cubic SSi₇ in P4̄3m, temperature: 300 K | ML-r²SCAN | lattice thermal diffusivity: 19 mm²/s
trigonal AgMgCoF₆ in P321, temperature: 300 K | ML-r²SCAN | lattice thermal diffusivity: 0.6 mm²/s
monoclinic Th(AsO₄)F in C2/m, temperature: 300 K | ML-r²SCAN | lattice thermal diffusivity: 1.3 mm²/s
orthorhombic RbDySnTe₃ in Cmcm, temperature: 300 K | ML-r2SCAN+rVV10 | lattice thermal diffusivity: 0.8 mm²/s
tetragonal Ba₂Be₃GaBiSe₈ in I4̄, temperature: 300 K | ML-r2SCAN+rVV10 | lattice thermal diffusivity: 0.7 mm²/s
rhombohedral Al₆Zn₄Ga₄Se₆S in R3m, temperature: 300 K | ML-r2SCAN+rVV10 | lattice thermal diffusivity: 7 mm²/s
triclinic MnGa₂TeS₃ in P1, temperature: 300 K | ML-r2SCAN+rVV10 | lattice thermal diffusivity: 4 mm²/s
trigonal ScTl₂Fe₃O₉ in P3c1, temperature: 300 K | ML-r2SCAN+U | lattice thermal diffusivity: 1.5 mm²/s
monoclinic In₄TeO₈ in C2/m, temperature: 300 K | ML-r²SCAN | lattice thermal diffusivity: 2.6 mm²/s
SrCoPuO6 in P-31c, at 300 K | ML-r²SCAN | lattice thermal diffusivity: 2.2 mm²/s
Sr3BPO7 in Pnma, at 300 K | ML-r2SCAN+rVV10 | lattice thermal diffusivity: 0.7 mm²/s
rhombohedral Zn₂Pt₃O₈ in R3, temperature: 300 K | ML-r²SCAN | lattice thermal diffusivity: 7 mm²/s
triclinic MnZn₁₆H₆Pd₇F₄₂ in P1, temperature: 300 K | ML-r²SCAN | lattice thermal diffusivity: 0.7 mm²/s
Zn3P2S8 in P-4n2, at 300 K | ML-r²SCAN | lattice thermal diffusivity: 2.7 mm²/s
orthorhombic K₂RbSc₃Ru₃S₁₂ in Pnma, temperature: 300 K | ML-r²SCAN | lattice thermal diffusivity: 0.8 mm²/s
Cs2MnSnTe4 in I-42m, at 300 K | ML-r2SCAN+rVV10 | lattice thermal diffusivity: 0.8 mm²/s